# ML estimates for real and hypothetical materials (not simulated directly)

With ML-r2SCAN+rVV10, we obtain for a neutral vacant silver site in orthorhombic Ag₂SnSe₂Te in Cmc2₁ (Ag-rich conditions) an E_form of 0.42 eV.
Calculations on cubic Sr₂MgIn in Fm3̄m with ML-r2SCAN meta-GGA yield a plasma energy of 4.10 eV.
Calculations on the (101̄7) face of rhombohedral RaSn₃S₄ in R3̄m with ML-r2SCAN+rVV10 yield a valence band maximum below the vacuum level of 3.93 eV.
Calculations on H dissolved in Ag at 750 K with ML-r2SCAN meta-GGA yield a grain boundary segregation free energy of 0.01 eV.
Calculations on hexagonal TiNiC in P6̄2m with ML-r2SCAN meta-GGA yield a compression modulus of 250 GPa.
Calculations on the (112̄0) face of rhombohedral Ba₃CaMg₃P₄O₁₇ in R3̄m with ML-r2SCAN meta-GGA yield a valence band maximum below the vacuum level of 5.85 eV.
With ML-r2SCAN with HSE06's shift, we obtain for Si₀.₄₅Al₀.₂Mg₀.₂B₀.₁₅O₁.₆₂ glass (remark: a learned potential made the glass; this method failed a lab check) a predicted Tauc gap energy ET of 6.48 eV.
With ML-r2SCAN+rVV10, we obtain for a-Si–Ge–Al–Y–O (17.2 at.% Si, 7.4 at.% Ge, 7 at.% Al, 3.5 at.% Y and 64.9 at.% O) (remark: a learned potential made the glass) a density (d) of 3.03 g/cm3.
With an ML model of a dielectric-dependent hybrid + spin-orbit coupling, we obtain for a PbZrₓTi₁₋ₓO₃ (x = 0.25)/NaNbO₃ heterostructure on YLuO₃(001) (remark: this method failed a lab check) a valence band offset Ev(PbZr₀.₂₅Ti₀.₇₅O₃) − Ev(NaNbO₃) of 0.76 eV.
Calculations on a vacant niobium site in orthorhombic Ag₃NbSe₂S₂ in Cmm2 with ML-DD-RSH-CAM (remark: further charges may be stable) yield a (0/−1) defect level above the top of the valence band of 1.43 eV.
Calculations on monoclinic Ba₅Mg₄V₆O₂₄ in C2 with ML-HSE06 hybrid DFT yield a predicted band-gap energy of 4.91 eV.
Calculations on a Hg₀.₃₇₅Zn₀.₆₂₅S₀.₆₂₅Se₀.₃₇₅/Si₁₋ₓGeₓ (x = 0.4375) heterostructure on In₀.₇₅Al₀.₂₅As(110) with ML-HSE06 + spin-orbit coupling (remark: this method failed a lab check) yield a valence band offset Ev(Hg₀.₃₇₅Zn₀.₆₂₅S₀.₆₂₅Se₀.₃₇₅) − Ev(Si₀.₅₆₂₅Ge₀.₄₃₇₅) of -0.98 eV.